Estimated by a model fitted to DFT

crystal, symmetry, system, functional, remark, result
wurtzite AlN, P63mc, Nb substituting for Al paired with O replacing a N atom, ML-HSE06, shallow levels aren't counted, location of ε(+3/+2) above the valence band edge 2.08 eV
monoclinic HfO2, P21/c, Sn_Hf substitutional defect in the first coordination shell of one Lu atom in place of a host Hf atom, ML-HSE06, shallow levels aren't counted, transition level above valence band (0/-1) 0.58 eV
"Hf0.5Zr0.5O2 in hafnia's polar orthorhombic form, with Hf and Zr in alternate (001) planes", -, nearest-neighbour configuration of one In atom in place of a host Zr atom and one Ca atom in place of a host Hf atom, ML-predicted HSE06, shallow levels aren't counted, transition level above valence band (+1/0) 0.63 eV
α-GaN, -, first-neighbour pair formed by the Te_N substitutional defect and the C_N substitutional defect, ML-predicted HSE06, shallow levels aren't counted, ε(+2/+1) above the valence band maximum 0.68 eV
3C-SiC, -, Be occupying one C site adjacent to Ge substituting for Si, ML-HSE06, shallow levels aren't counted, ε(0/-1) above the valence band maximum 0.98 eV
cubic BN, -, arsenic substituting for boron paired with germanium substituting for boron, ML-HSE06, shallow levels aren't counted, +3/+2 charge-state transition energy above the VBM 2.83 eV
sinoite (Si2N2O), -, substitutional S on the N sublattice next to Se substituting for N, surrogate HSE06, shallow levels aren't counted, thermodynamic +2/0 level above the valence band 4.07 eV
wurtzite BeO, P63mc, "vacant oxygen site paired with an extra, interstitial iron atom", estimated HSE06, shallow levels aren't counted, "-2/-3 level, VBM-referenced 8.95 eV"
θ-Al2O3, -, Ca in place of one Al atom next to a Ca_Al substitution, ML-estimated HSE06, shallow levels aren't counted, position of the 0/-1 level above the VBM 1.1 eV
β-Ga2O3, -, 1NN complex of a single Li atom replacing Ga with the Sc-on-Ga substitution, ML-HSE06, shallow levels aren't counted, -1/-2 thermodynamic level (from VBM) 1.64 eV
rutile TiO2, -, 1NN complex of Si on the Ti sublattice with the Cl_O substitutional defect, ML-estimated HSE06, shallow levels aren't counted, transition level above valence band (+4/+3) 0.3 eV
MgO, Fm-3m, substitutional Te on the O site as a nearest neighbour of Li on the Mg sublattice, ML-estimated HSE06, shallow levels aren't counted, energy of the +1/0 transition above the valence band top 1.91 eV